Surrogate-model predictions

[surrogate DFT-r2SCAN] rutile GeO2 (space group P42/mnm), Fe diffusing interstitially, q=0: migration barrier = 0.35 eV
[surrogate DFT-HSE06] ZnTe, Mo diffusing interstitially, q=+2: migration barrier = 0.83 eV
[estimated DFT-r2SCAN] zircon-type ZrSiO4 (space group I41/amd), Pd diffusing interstitially, q=0: migration barrier = 0.12 eV
[ML-estimated DFT-HSE06] β-Si3N4 (space group P63/m), Pt diffusing interstitially, q=+2: migration barrier = 0.71 eV